Surrogate-model predictions

estimated r2SCAN+rVV10 gives Ca(001) on MoSi2(110) (molybdenum disilicide structure) (remark: this method has passed no lab check, and failed one on pairs that react) a W_sep of 1.95 J m⁻².
estimated r2SCAN+rVV10 predicts that BiF₃(101) [Pnma] with a MnPd(110) [P4/mmm] overlayer (remark: this method failed a lab check: work of separation) has a W_sep of 1.19 J m⁻².
estimated r2SCAN+rVV10 predicts that Fd-3m Si(111) on Fm-3m BaO(100) has a W_sep of 1.18 J m⁻².
estimated r2SCAN+rVV10 gives W₂C(010) [Pbcn] with a Dy(0001) [P6₃/mmc] overlayer a W_sep of 4.3 J m⁻².